Surrogate-model predictions

formula; method; work per unit area to separate the interface into two free surfaces [J/m^2]
Mo2C(101) deposited on Pt3Te4(0001); estimated r2SCAN+rVV10; 2.12